Approximate values: calculated results with some random noise added.

The approximate hybrid DFT (HSE06) result for the energy barrier for three-dimensional migration of C migration by the interstitial mechanism in AlN (P63mc, wurtzite, charge -2) (remark: In r2SCAN a form with the displaced host atom further from the guest, or the host further rearranged, lies up to 0.1 eV below the lowest compact form) is about 1.53 eV.
System: the C_N–C_N pair in alpha-gallium mononitride; functional: approximate hybrid DFT (HSE06); metastable ε(+3/+2) − Ev: 0.1 eV.
The ideal work of separation (W_sep) for Ca (111) deposited on O-terminated PdCoO2 (0001) (remark: this method failed its lab check), according to approximate r2SCAN+rVV10, is 5.04 J/m2.
For the v_Si–P_C pair in 4H-carborundum (remark: P_C–v_Si(0) can rearrange into a lower defect; P_C–v_Si can rearrange into a lower defect; v_Si can rearrange into a lower defect), the binding energy of the complex (neutral defects, positive means attraction) expected from approximate hybrid DFT (HSE06) is about 4.5 eV.
Question: For Pm-3m Mg3NF3 (100) on a Pmn21 AgCd2GaS4 (100) substrate, what is the conduction band step from AgCd2GaS4 to Mg3NF3 in approximate r2SCAN+rVV10 with HSE06 band edges? Answer: 3.0 eV.
